Crystal & Method & Remark & Electron barrier [eV] \\
\hline
CuZn/Ge(110) & ML-r2SCAN with HSE06 band edges & this method failed a lab check & 0.57 \\